Estimates from a network trained on simulations for possibly hypothetical materials:

With ML-r2SCAN+rVV10, we obtain for the (100) Cd2MgSe3 surface (Cmc2_1) (from the bulk band edges) an E_vac − E_VBM of 6.34 eV.

Calculations on Ge2O3Rb2 (I2_13) with ML-r2SCAN+rVV10 yield a modulus of rigidity of 19.2 GPa.